Surrogate-model predictions

Within estimated r²SCAN+rVV10, P-6m2 WN(0001) on P6/mmm BaAg5(0001) is found to have a work of separation per unit area of 3.01 J m-2.
body-centered cubic W(110) grown on yellow TlI(111) was studied in estimated r²SCAN+rVV10 (remark: this method failed a lab check: work of separation), where its work of separation per unit area equals 1.04 J m-2.
Within estimated r²SCAN+rVV10, Pnma NiSi(001) on Pnma SrCO3(101) (remark: this method failed a lab check: work of separation) is found to have a work of separation per unit area of 0.76 J m-2.
hexagonal Ta<sub>3</sub>AlC<sub>2</sub>(0001) grown on cubic SrO(100) was studied in estimated r²SCAN+rVV10 (remark: this method failed a lab check: work of separation), where its work of separation per unit area equals 1.14 J m-2.
Within estimated r²SCAN+rVV10, B3 BeTe(110) grown on tetragonal AlInAs<sub>2</sub>(100) [zincblende (110)] is found to have a work of separation per unit area of 1.47 J m-2.
Within estimated r²SCAN+rVV10, tetragonal Cu<sub>2</sub>CdSiTe<sub>4</sub>(110) grown on cuprite Cu<sub>2</sub>O(110) is found to have a work of separation per unit area of 1.15 J m-2.
CrSi2-type NbGe<sub>2</sub>(10-10) grown on cubic VH<sub>2</sub>(111) was studied in estimated r²SCAN+rVV10, where its work of separation per unit area equals 2.13 J m-2.
Within estimated r²SCAN+rVV10, hexagonal Ta<sub>2</sub>AlC(0001) grown on cubic LiBr(100) (remark: this method failed a lab check: work of separation) is found to have a work of separation per unit area of 0.6 J m-2.
Cmcm ScGe2(010) on Cmcm ZrGe2(010) was studied in estimated r²SCAN+rVV10, where its work of separation per unit area equals 3.68 J m-2.
Within estimated r²SCAN+rVV10, ζ-Fe2N-type W<sub>2</sub>C(111) grown on fluorite-type PtIn<sub>2</sub>(110) is found to have a work of separation per unit area of 2.89 J m-2.
orthorhombic PtGe(101) grown on orthorhombic YGe(010) was studied in estimated r²SCAN+rVV10, where its work of separation per unit area equals 2.52 J m-2.
Within estimated r²SCAN+rVV10, hexagonal Ti<sub>2</sub>GaC(0001) grown on cubic InSb(111)A (remark: this method failed a lab check: work of separation) is found to have a work of separation per unit area of 3.07 J m-2.
Within estimated r²SCAN+rVV10, I4/mmm BaO2(001) on F-43m ZnS(100) is found to have a work of separation per unit area of 0.71 J m-2.
Within estimated r²SCAN+rVV10, R3m NiS(11-20) on Fd-3m Fe3O4(100) is found to have a work of separation per unit area of 1.46 J m-2.
Within estimated r²SCAN+rVV10, monoclinic Pt<sub>3</sub>Si(110) grown on anti-Ruddlesden-Popper Na<sub>4</sub>OI<sub>2</sub>(001) (remark: this method failed a lab check: work of separation) is found to have a work of separation per unit area of 0.6 J m-2.
Hf(0001) on top of Ti-terminated Ti<sub>5</sub>Si<sub>3</sub>(10−11) was studied in estimated r²SCAN+rVV10 (remark: this method has passed no lab check, and failed one on pairs that react), where its interface separation energy equals 3.73 J m-2.